A fitted model's guesses for known or invented materials

Q: What does ML-r2SCAN+rVV10 give for amorphous Zn48Sn34Fe18 oxide (remark: a learned potential made the glass)?
A: The ΔE_form is -1.73 eV/atom.

Task: estimate the ML-r2SCAN+rVV10 result for glassy Si0.56C0.26N0.11H0.07 (2.044 g/cc) (remark: a learned potential made the glass).
Answer: ΔE_form 0.10 eV/atom

Q: What does ML-r2SCAN+rVV10 give for glassy Al0.67Zr0.29Si0.04O1.665 (remark: a learned potential made the glass)?
A: The ΔE_form is -3.35 eV/atom.

Task: estimate the ML-r2SCAN+rVV10 result for amorphous Nb42La32Hf17Al9 oxide (remark: a learned potential made the glass).
Answer: ΔE_form -3.36 eV/atom

Q: What does ML-r2SCAN+rVV10 give for glassy Si0.4B0.35Hf0.25OxNy (N/(N+O) = 0.12) (remark: a learned potential made the glass)?
A: The ΔE_form is -2.75 eV/atom.

Q: What does ML-r2SCAN+rVV10 give for glassy Hf0.39Si0.31Zr0.16Mg0.14O1.86 (remark: a learned potential made the glass)?
A: The ΔE_form is -3.38 eV/atom.

Task: estimate the ML-r2SCAN+rVV10 result for glassy Hf0.49Sc0.25Zr0.14La0.12O1.815 (remark: a learned potential made the glass).
Answer: ΔE_form -3.76 eV/atom

Q: What does ML-r2SCAN+rVV10 give for glassy Zn0.75La0.25O1.125 (remark: a learned potential made the glass)?
A: The ΔE_form is -2.15 eV/atom.

Q: What does ML-r2SCAN+rVV10 give for amorphous Si50Ba31Ti19 oxide (remark: a learned potential made the glass)?
A: The ΔE_form is -3.20 eV/atom.

Task: estimate the ML-r2SCAN+rVV10 result for glassy Ga25In28Sb8Se39 (remark: a learned potential made the glass).
Answer: ΔE_form -0.41 eV/atom

Task: estimate the ML-r2SCAN+rVV10 result for glassy Ge31Sb30Se9Te30 (remark: a learned potential made the glass).
Answer: ΔE_form 0.06 eV/atom

Q: What does ML-r2SCAN+rVV10 give for amorphous B70H24N6 at 1.923 g/cm³ (remark: a learned potential made the glass)?
A: The ΔE_form is 0.00 eV/atom.